Learned estimates of DFT results for known or invented materials

ML-DFT (r2SCAN) run on NbAgCs₂S₄ in Fddd, orthorhombic, (013) slab finished: surface energy = 0.15 J/m²
ML-DFT (r2SCAN) run on RuY₆Te₁₂ in R3̄, rhombohedral, (213̄4) slab finished: surface energy = 0.36 J/m²
ML-DFT (r2SCAN) run on Ir₈N in R3̄, rhombohedral, (101̄0) slab finished: surface energy = 2.55 J/m²
ML-DFT (LDA) run on Hf3N in Pnma, (121) surface finished: surface energy = 2.38 J/m²
ML-DFT (r2SCAN) run on Cr₂WSi₆ in C222, orthorhombic, (010) slab finished: surface energy = 2.09 J/m²
ML-DFT (r2SCAN) run on NiHf₆P₂ in P6̄2m, hexagonal, (101̄0) slab finished: surface energy = 2.03 J/m²
ML-DFT (r2SCAN) run on Al₂YLuO₆ in Pmn2₁, orthorhombic, (210) slab finished: surface energy = 1.73 J/m²
ML-DFT (r2SCAN) run on MoW₂Te₄ in P1̄, triclinic, (112) slab finished: surface energy = 0.31 J/m²